{"compound": "BaAu2Bi4", "space_group": "P4_2/mnm", "method": "ML-r²SCAN+rVV10", "atomic volume [Å^3/atom]": 29.8}